Surrogate-model predictions

1. 4H-SiC, Mg at a site normally held by Si immediately neighbouring the B_C substitutional defect: estimated HSE06 pair binding energy at total charge -2 0.07 eV
2. C-type Sc2O3, extra Co atom between lattice sites as a nearest neighbour of a single N interstitial: ML-predicted HSE06 binding energy for Co_i(+1) + N_i(-3) → Co_i–N_i(-2) 1.57 eV
3. monoclinic ZrO2, nearest-neighbor pair of interstitial Mn and Sb replacing a Zr atom: surrogate HSE06 stabilization energy of the pair in Sb_Zr(+1) + Mn_i(+2) → Sb_Zr–Mn_i(+3) -0.2 eV
4. HfO2 (Pca21), F on O's site next to S on O's site: surrogate HSE06 complex binding energy, F_O(-1) + S_O(0) → F_O–S_O(-1) 0.47 eV
5. beta-Ga2O3 (C2/m), Ba on Ga's site next to Zn on Ga's site: ML-predicted HSE06 binding energy (positive if they attract) (Ba_Ga(0) + Zn_Ga(-1) → Ba_Ga–Zn_Ga(-1)) 0.43 eV
6. zinc-blende GaAs, Ca on Ga's site next to Se on As's site: ML-HSE06 binding energy of the complex formed via Ca_Ga(-1) + Se_As(+1) → Ca_Ga–Se_As(0) 0.66 eV
7. hexagonal La2O3, C on La's site next to Ga on La's site: estimated HSE06 binding energy of the complex formed via C_La(+2) + Ga_La(+1) → C_La–Ga_La(+3) 0.71 eV
8. diamond cubic Si, nearest-neighbour pair of Cl at an interstitial site and the Zn-on-Si substitution: ML-predicted HSE06 energy released by the reaction Zn_Si(-1) + Cl_i(+1) → Zn_Si–Cl_i(0) 1.36 eV
9. beta-Si3N4 (P63/m), Nb at a Si site paired with a V_Si vacancy: ML-HSE06 energy gain upon Nb_Si(0) + v_Si(-3) → Nb_Si–v_Si(-3) 3.04 eV
10. quartz (SiO2) (P3221), Sr_Si substitutional defect directly beside interstitial F: ML-HSE06 stabilization energy of the pair in Sr_Si(+1) + F_i(0) → Sr_Si–F_i(+1) 2.72 eV
11. rutile GeO2, substitutional Lu on the Ge site adjacent to Mo substituting for Ge: ML-predicted HSE06 binding energy (positive if they attract) (Lu_Ge(-1) + Mo_Ge(+2) → Lu_Ge–Mo_Ge(+1)) 1.13 eV
12. bixbyite Y2O3, Mg on Y's site next to interstitial Y: estimated HSE06 binding energy (positive if they attract) (between neutral defects) 5.29 eV